# Approximate values from a learned model for materials that may not exist

Crystal, Symmetry, Method, Remark, Result
amorphous Si5P26Te22Se47 (at.%), -, an ML model of a learned potential, -, density ρ 4.18 g/cm^3
TaTiAsC, #187, ML-DFT (r2SCAN), -, predicted electronic band gap 0.00 eV
R-3m CsICl2(11-20) on Pmc21 ScAlN2(100) [wurtzite (11-20)], -, ML-r2SCAN+rVV10 with HSE06 band edges, -, valence band offset of CsICl2 with respect to ScAlN2 -0.84 eV
MnGe17N24, #6, ML-DFT (r2SCAN), -, E_form -0.12 eV per atom
C13H11CuN3O2S, #2, ML-r2SCAN+rVV10, -, bulk modulus B 15.1 GPa
3C-SiC(001) covered by Pd, -, ML-DFT (r2SCAN), -, interfacial energy per unit area (γ_int) -0.37 J m⁻²
amorphous Ge52As12S36 (at.%), -, ML-r2SCAN+rVV10, a learned potential made the glass, formation energy per atom -0.06 eV per atom
(10-1)-oriented RhFe2BO6 surface, #14, ML-r2SCAN+U, -, valence band maximum below the vacuum level 5.97 eV